Properties predicted by machine learning (not calculations)

formula	method	remark	result
Ga0.6875In0.3125As–InP0.125As0.875 heterointerface, coherently strained to (001)-oriented InP	ML-HSE06 + spin-orbit coupling	this method failed a lab check	valence-band offset (In0.3125Ga0.6875As minus InAs0.875P0.125) -0.01 eV
In0.3125Ga0.6875Sb/Al0.6875Ga0.3125As0.3125Sb0.6875 on GaAs(110)	ML-HSE06 + spin-orbit coupling	this method failed a lab check	valence-band offset (In0.3125Ga0.6875Sb minus Al0.6875Ga0.3125As0.3125Sb0.6875) 0.72 eV
Ga0.875In0.125P–In0.375Al0.3125Ga0.3125P heterointerface, coherently strained to (001)-oriented InP	ML-HSE06 + spin-orbit coupling	this method failed a lab check	valence-band offset (In0.125Ga0.875P minus In0.375Al0.3125Ga0.3125P) 0.29 eV
Ga0.875In0.125Sb–Al0.75In0.25Sb heterointerface, coherently strained to (001)-oriented Al0.5625Ga0.4375Sb	ML-HSE06 + spin-orbit coupling	this method failed a lab check	valence-band offset (In0.125Ga0.875Sb minus In0.25Al0.75Sb) 0.29 eV
In0.125Al0.6875Ga0.1875N–Ga0.125Al0.875N heterointerface, coherently strained to (0001)-oriented GaN	ML-HSE06 + spin-orbit coupling	this method failed a lab check	valence-band offset (In0.125Al0.6875Ga0.1875N minus Al0.875Ga0.125N) 0.13 eV
GaSb0.6875As0.3125–GaSb heterointerface, coherently strained to (001)-oriented In0.1875Al0.8125As	ML-HSE06 + spin-orbit coupling	this method failed a lab check	valence-band offset (GaAs0.3125Sb0.6875 minus GaSb) -0.27 eV
In0.375Ga0.625As0.875Sb0.125–Zn0.75Cd0.25S0.8125Te0.1875 heterointerface, coherently strained to (001)-oriented GaAs	ML-HSE06 + spin-orbit coupling	this method failed a lab check	valence-band offset (In0.375Ga0.625As0.875Sb0.125 minus Zn0.75Cd0.25S0.8125Te0.1875) 1.19 eV
In0.75Ga0.25As/Al0.625Ga0.375Sb on InP(001)	ML-HSE06 + spin-orbit coupling	this method failed a lab check	valence-band offset (In0.75Ga0.25As minus Al0.625Ga0.375Sb) -0.55 eV
GaSb0.5As0.5–In0.125Al0.875As0.8125Sb0.1875 heterointerface, coherently strained to (001)-oriented InP	ML-HSE06 + spin-orbit coupling	this method failed a lab check	valence-band offset (GaAs0.5Sb0.5 minus In0.125Al0.875As0.8125Sb0.1875) 0.61 eV
In0.25Al0.0625Ga0.6875Sb–Ga0.25Al0.75Sb heterointerface, coherently strained to (001)-oriented InP	ML-HSE06 + spin-orbit coupling	this method failed a lab check	valence-band offset (In0.25Al0.0625Ga0.6875Sb minus Al0.75Ga0.25Sb) 0.41 eV
GaAs0.625P0.375/In0.375Al0.5Ga0.125As on GaAs(001)	ML-HSE06 + spin-orbit coupling	this method failed a lab check	valence-band offset (GaAs0.625P0.375 minus In0.375Al0.5Ga0.125As) 0.03 eV
GaP0.25As0.75–ZnTe0.1875Se0.8125 heterointerface, coherently strained to (001)-oriented GaAs	ML-HSE06 + spin-orbit coupling	this method failed a lab check	valence-band offset (GaAs0.75P0.25 minus ZnSe0.8125Te0.1875) 0.47 eV